These calculated values have been blurred a little, so none is exact

When migration of interstitial Pd in GeO2 in P42/mnm (rutile, charge +2) is calculated with approximate HSE06, the kinetic barrier to long-range diffusion (along [0 0 1]) is 1.04 eV.
We ran approximate r2SCAN on Cl_Se bound to a nearest-neighbour Se vacancy carrying total charge +1 in ZnSe (zinc-blende) and found that its rate-limiting migration barrier (in all three dimensions) is 2.35 eV.
We ran approximate r2SCAN on vacancy-mediated Re_Co (V_Co partner) in Co in P63/mmc (hcp) and found that its kinetic barrier to long-range diffusion (in all three dimensions) is 0.57 eV.
We ran approximate r2SCAN on K atom at an interstitial site, q = +1 in SiC in P63mc (4H) (remark: r2SCAN's barrier changed by -0.42 eV from the smaller supercell to the larger, so it may not be converged in the cell's size; At the highest saddle the closed shell isn't the lowest electronic state) and found that its kinetic barrier to long-range diffusion (within the (0 0 1) plane) is 2.04 eV.
When the 0 state of the C_N–V_N complex in Si2N2O (orthorhombic) is calculated with approximate r2SCAN, the energy barrier for diffusion (excluding formation) (along [0 0 1]) is 5.28 eV.
When the 0 state of the interstitial He atom in SiGe in F-43m (ordered zinc-blende) is calculated with approximate HSE06, the long-range migration barrier (in all three dimensions) is 0.7 eV.
We ran approximate r2SCAN on vacancy-mediated Cu_Ta (V_Ta partner) in Ta (bcc) and found that its rate-limiting migration barrier (in all three dimensions) is 1.46 eV.
We ran approximate r2SCAN on the -1 state of In_Ge–V_Ge pair in germanium (remark: At the lowest form or the saddle a carrier is only weakly bound, and spreads over much of the supercell) and found that its migration barrier (in all three dimensions) is 1.32 eV.
We ran approximate r2SCAN on B on the Sc site paired with a Sc vacancy [-3] in Sc2O3 (bixbyite) and found that its migration barrier (in all three dimensions) is 2.67 eV.
We ran approximate r2SCAN on C migration by the interstitial mechanism in Ag in Fm-3m (fcc) and found that its migration barrier (in all three dimensions) is 1.27 eV.
When vanadium hopping between interstitial positions in monoclinic ZrO<sub>2</sub> (charge state +5) is calculated with approximate DFT (r2SCAN), the migration barrier height along [1 0 1] is 2.06 eV.
When Si interstitial carrying total charge 0 in GaP (zinc-blende) is calculated with approximate r2SCAN, the activation energy for migration (in all three dimensions) is 1.02 eV.
We ran approximate r2SCAN on Si_Zr–V_Zr pair in rock-salt ZrN (remark: The lowest form has the vacancy as far from the guest as the definition allows, so they may repel, and be kept together only by the definition) and found that its diffusion barrier (in all three dimensions) is 2.68 eV.
We ran approximate r2SCAN on the Fe interstitial in charge state +1 in WS2 (bulk 2H, unpaired electrons: 3) and found that its rate-limiting migration barrier (within the (0 0 1) plane) is 0.45 eV.
We ran approximate r2SCAN on C-site B with an adjacent C vacancy in the -2 charge state in C in Fd-3m (diamond-cubic, unpaired electrons: 1) and found that its diffusion barrier (in all three dimensions) is 3.73 eV.
When Be migration by the interstitial mechanism in TiO2 in I41/amd (anatase, charge +2) is calculated with approximate r2SCAN, the rate-limiting migration barrier (in all three dimensions) is 1.85 eV.
When vanadium migration by the interstitial mechanism in InP in F-43m (zinc-blende, charge +2, unpaired electrons: 3) is calculated with approximate r2SCAN, the three-dimensional migration energy is 0.77 eV.
We ran approximate r2SCAN on migration of interstitial tin in Al2O3 in C2/m (θ-phase, charge 0) and found that its long-range migration barrier (along [0 1 0]) is 0.12 eV.
We ran approximate r2SCAN on the +1 state of P_As + V_As complex in AlAs (zinc-blende) (remark: The lowest form's or the saddle's largest moves, in the smaller cell and then in HSE06, add up to over 0.8 Å, so HSE06's value is less sure) and found that its long-range migration barrier (in all three dimensions) is 2.37 eV.
When Ta_int in the +5 charge state in LaAlO3 (rhombohedral) is calculated with approximate r2SCAN (remark: In r2SCAN a form with the displaced host atom further from the guest, or the host further rearranged, lies up to 0.7 eV below the lowest compact form), the migration enthalpy (in all three dimensions) is 4.52 eV.
We ran approximate r2SCAN on migration of interstitial lanthanum in HfSiO4 in I41/amd (zircon-type, charge +3) and found that its hopping barrier for long-range diffusion (along [0 0 1]) is 1.69 eV.
We ran approximate r2SCAN on vacancy-mediated C_N (V_N partner) with charge 0 in BN (hexagonal) and found that its migration enthalpy (in all three dimensions) is 5.27 eV.
When Fe in interstitial configuration with charge +3 in rhombohedral LiTaO3 (unpaired electrons: 5) is calculated with approximate r2SCAN (remark: If the spin changes on the way, to 3 unpaired electrons, the barrier in r2SCAN could be as low as 2.51 eV), the diffusion barrier (in all three dimensions) is 2.63 eV.
We ran approximate r2SCAN on the +2 state of the Ag interstitial in HfO2 (monoclinic, unpaired electrons: 1) and found that its migration barrier (within the (1 0 0) plane) is 2.69 eV.
When As_int^+3 in InGaZnO4 (ordered crystalline) is calculated with approximate r2SCAN, the rate-limiting migration barrier (along [0 1 0]) is 1.37 eV.
When zinc migration by the vacancy mechanism in NiSi in Pnma (orthorhombic, on Ni's site, paired with a vacancy of Ni) is calculated with approximate r2SCAN, the energy barrier for diffusion (excluding formation) (along [0 1 0]) is 1.97 eV.
When Sn migration by the interstitial mechanism in MgO in Fm-3m (rock-salt, charge +2) is calculated with approximate r2SCAN, the long-range migration barrier (in all three dimensions) is 0.92 eV.
When the -4 state of the Be_Y-V_Y pair in rhombohedral YOF is calculated with approximate r2SCAN (remark: The guest and the vacancy have formal charges of one sign, so they may repel, and be kept together only by the definition; The lowest form's or the saddle's largest moves, in the smaller cell and then in HSE06, add up to over 0.8 Å, so HSE06's value is less sure), the diffusion barrier (within the (0 0 1) plane) is 2.73 eV.
When Y-site Ga with an adjacent Y vacancy carrying total charge -3 in Y2O3 (bixbyite) is calculated with approximate r2SCAN, the migration enthalpy (in all three dimensions) is 2.21 eV.
We ran approximate r2SCAN on vacancy-assisted Sc on Ga sites (with V_Ga), q = -3 in Ga2O3 (β-phase) (remark: r2SCAN's barrier changed by -0.47 eV from the smaller supercell to the larger, so it may not be converged in the cell's size) and found that its migration barrier (along [0 1 0]) is 1.94 eV.
When migration of interstitial indium in Si in Fd-3m (diamond-cubic, charge +1) is calculated with approximate HSE06, the migration barrier (in all three dimensions) is 1.2 eV.
When Cr interstitial carrying total charge +1 in zinc-blende ZnTe (unpaired electrons: 5) is calculated with approximate r2SCAN, the activation energy for migration (in all three dimensions) is 0.41 eV.